Estimated by a model fitted to DFT

{"compound": "SnO2(101) on top of BaSb2O6(11-20)", "method": "estimated r²SCAN+rVV10", "work of separation [J/m²]": 1.47}
{"compound": "P4/mmm Ba2Nb5O9(001) on P4/nmm TaMoN(001)", "method": "estimated r²SCAN+rVV10", "work of separation [J/m²]": 2.69}
{"compound": "Rh(111)/niobium monoxide-type NbO(110) interface", "method": "estimated r²SCAN+rVV10", "remark": "this method has passed no lab check, and failed one on pairs that react", "work of separation [J/m²]": 3.78}
{"compound": "Pnma SrSnO3(010) on Fd-3m Co3O4(100)", "method": "estimated r²SCAN+rVV10", "work of separation [J/m²]": 2.41}
{"compound": "Pb(001)/Y-terminated aluminium diboride-type YB2(11−21) interface", "method": "estimated r²SCAN+rVV10", "remark": "this method has passed no lab check, and failed one on pairs that react", "work of separation [J/m²]": 1.45}
{"compound": "Y2C(0001) on top of SnSe(100) (Pnma)", "method": "estimated r²SCAN+rVV10", "remark": "this method failed a lab check: work of separation", "work of separation [J/m²]": 1.87}
{"compound": "Cu3Au(111)/scheelite-type PbWO4(001) interface", "method": "estimated r²SCAN+rVV10", "remark": "this method failed a lab check: a work of adhesion's change between two substrates", "work of separation [J/m²]": 0.74}
{"compound": "Er(10-10) on top of V6Si5(011)", "method": "estimated r²SCAN+rVV10", "work of separation [J/m²]": 3.19}
{"compound": "Th(111) on top of tetragonal HfO2(001)", "method": "estimated r²SCAN+rVV10", "remark": "this method failed a lab check: work of separation", "work of separation [J/m²]": 1.68}
{"compound": "Pm-3m ScPt(111) on Fm-3m HfO2(111)", "method": "estimated r²SCAN+rVV10", "remark": "this method failed a lab check: work of separation", "work of separation [J/m²]": 1.43}
{"compound": "V3B4(110) on top of Zr2Ni(101)", "method": "estimated r²SCAN+rVV10", "work of separation [J/m²]": 4.1}
{"compound": "FeB(210) on top of TiSi2(010) (Cmcm)", "method": "estimated r²SCAN+rVV10", "work of separation [J/m²]": 3.61}
{"compound": "TaN(11-20) (P-62m) on top of NiB(110)", "method": "estimated r²SCAN+rVV10", "work of separation [J/m²]": 2.37}
{"compound": "TiTc(111) on top of KMgF3(110)", "method": "estimated r²SCAN+rVV10", "remark": "this method failed a lab check: work of separation", "work of separation [J/m²]": 0.83}
{"compound": "TiB(001) on top of Pd16S7(110)", "method": "estimated r²SCAN+rVV10", "work of separation [J/m²]": 4.01}
{"compound": "Cu(100) on top of Ho2O2Se(01-11)", "method": "estimated r²SCAN+rVV10", "remark": "this method failed a lab check: work of separation", "work of separation [J/m²]": 1.35}
{"compound": "P42/mnm GeO2(100) on Pnma PbCl2(100)", "method": "estimated r²SCAN+rVV10", "work of separation [J/m²]": 0.51}
{"compound": "Fe3Si(111) on top of Bi2Se3(0001)", "method": "estimated r²SCAN+rVV10", "remark": "this method failed a lab check: work of separation", "work of separation [J/m²]": 1.99}
{"compound": "Mo(110)/Si3N4(10−10) (α-silicon nitride type) interface", "method": "estimated r²SCAN+rVV10", "remark": "this method failed its lab check", "work of separation [J/m²]": 3.26}
{"compound": "P42/mnm RuO2(100) on Fm-3m TiN(100)", "method": "estimated r²SCAN+rVV10", "work of separation [J/m²]": 2.67}
{"compound": "NaAlF4(010) on top of CuAlS2(110)", "method": "estimated r²SCAN+rVV10", "work of separation [J/m²]": 0.45}
{"compound": "P63/mmc V2GaC(10-10) on Pnma Ru2Si(010)", "method": "estimated r²SCAN+rVV10", "work of separation [J/m²]": 2.74}
{"compound": "CoSi(100) on top of TmN(100)", "method": "estimated r²SCAN+rVV10", "remark": "this method failed a lab check: work of separation", "work of separation [J/m²]": 1.99}
{"compound": "Zr(0001)/rock salt-type ZrC(110) interface", "method": "estimated r²SCAN+rVV10", "remark": "this method has passed no lab check, and failed one on pairs that react", "work of separation [J/m²]": 4.54}
{"compound": "TlBiS2(10-14) on top of cubic SrZrO3(110)", "method": "estimated r²SCAN+rVV10", "work of separation [J/m²]": 0.85}
{"compound": "V5Si3(110) on top of AlF3(10-14)", "method": "estimated r²SCAN+rVV10", "remark": "this method failed a lab check: work of separation", "work of separation [J/m²]": 1.25}
{"compound": "ScSb(100) on top of LaP(100)", "method": "estimated r²SCAN+rVV10", "remark": "this method failed a lab check: work of separation", "work of separation [J/m²]": 1.55}
{"compound": "P213 CoSi(100) on Fm-3m ZrN(100)", "method": "estimated r²SCAN+rVV10", "work of separation [J/m²]": 2.93}
{"compound": "HfH2(101) on top of TiGa3(112)", "method": "estimated r²SCAN+rVV10", "work of separation [J/m²]": 2.28}
{"compound": "P-4m2 CdZnTe2(100) [zincblende (110)] on F-43m GaSb(110)", "method": "estimated r²SCAN+rVV10", "work of separation [J/m²]": 1.02}
{"compound": "Pm-3m PdCu3(111) on Fm-3m Pb(100)", "method": "estimated r²SCAN+rVV10", "work of separation [J/m²]": 1.94}
{"compound": "TmNiSb(110) on top of Ba2PbO4(001)", "method": "estimated r²SCAN+rVV10", "work of separation [J/m²]": 1.84}